Estimated by a model fitted to DFT

surrogate HSE06 predicts that selenium substituting for carbon beside a potassium atom occupying a carbon site in 3C-SiC (remark: shallow levels aren't counted) has a thermodynamic charge transition level (+1/0) from the valence band of 2.13 eV.